Estimated by a model fitted to DFT

Crystal  Method  Remark  Work of separation [J/m²]
tetragonal Hf3Te2 (001) deposited on cubic strontium titanate (100)  estimated r2SCAN+rVV10  this method failed a lab check: work of separation  0.43
P63mc MgTe(10-10) on P21/c La2SiO5(100)  estimated r2SCAN+rVV10  -  1.09
body-centered tetragonal indium (001) deposited on cubic strontium sulfide (100)  estimated r2SCAN+rVV10  this method failed a lab check: work of separation  0.47
Pm-3m Ni3Si(111) on Fm-3m Li2Se(111)  estimated r2SCAN+rVV10  this method failed a lab check: work of separation  0.76
I4/mmm La2BiO2(103) on Pm-3m HfRu(111)  estimated r2SCAN+rVV10  -  2.31
orthorhombic SrN6 (001) deposited on hexagonal gallium nitride (0001)A  estimated r2SCAN+rVV10  -  1.1
orthorhombic scandium monogermanide (001) deposited on A-type neodymium oxide (0001)  estimated r2SCAN+rVV10  this method failed a lab check: work of separation  1.33
tetragonal PdHg (101) deposited on orthorhombic lead bromide (001)  estimated r2SCAN+rVV10  this method failed a lab check: work of separation  0.52
rock-salt lanthanum bismuthide (100) deposited on monoclinic magnesium tungstate (010)  estimated r2SCAN+rVV10  this method failed a lab check: work of separation  0.97
L12 NbRh3 (110) deposited on hexagonal holmium (10-10)  estimated r2SCAN+rVV10  -  4.51
monoclinic CuAl (001) deposited on orthorhombic iron monoboride (001)  estimated r2SCAN+rVV10  -  3.23
tetragonal dinickel boride (211) deposited on orthorhombic ruthenium diboride (001)  estimated r2SCAN+rVV10  -  3.82
B27-TiB (101) deposited on monoclinic Ga4GeO8 (20-1)  estimated r2SCAN+rVV10  this method failed a lab check: work of separation  2.95
Pm-3n Nb3Ge(111) on P63mc CuI(10-10)  estimated r2SCAN+rVV10  this method failed a lab check: work of separation  2.03
Fm-3m CeO2(111) on Fdd2 Sr3P4(010)  estimated r2SCAN+rVV10  -  0.84
yttrium (0001) on a cobalt disilicide (111) substrate  estimated r2SCAN+rVV10  this method has passed no lab check, and failed one on pairs that react  3.89
R32 Ni3Se2(10-11) on Pm-3m RbGeI3(100)  estimated r2SCAN+rVV10  this method failed a lab check: work of separation  0.38
cubic calcium selenide (100) deposited on orthorhombic Sr3Sn2O7 (100)  estimated r2SCAN+rVV10  -  1.36
monoclinic bismuth oxide (010) deposited on orthorhombic palladium tetrafluoride (100)  estimated r2SCAN+rVV10  -  1.48
orthorhombic copper germanium telluride (121) deposited on stannite Cu2CdGeTe4 (110)  estimated r2SCAN+rVV10  this method failed a lab check: work of separation  0.75
P63/mmc Hf3Al3C5(0001) on P63/mmc V2AlC(10-10)  estimated r2SCAN+rVV10  -  1.81
P42/nmc ZrO2(101) on Cmcm CaSO4(100)  estimated r2SCAN+rVV10  -  1.02
Cmcm ZrTe5(010) on I4/mmm Gd2BiO2(101)  estimated r2SCAN+rVV10  -  1.05
α-Ti2Se (100) deposited on cubic Ta3Al2C (100)  estimated r2SCAN+rVV10  -  3.57